Machine-learning estimates, not calculations

Q: What does ML-r2SCAN+rVV10 give for Ir(001) on ZrSi(111) (FeB structure) (remark: this method has passed no lab check, and failed one on pairs that react)?
A: The interface separation energy is 5.02 J/m2.

Task: estimate the ML-r2SCAN+rVV10 result for P63/mmc Ti2GaC(0001) on a P4/mbm RbAlF4(100) substrate (remark: this method failed a lab check: work of separation).
Answer: work of separation per unit area 1.01 J/m2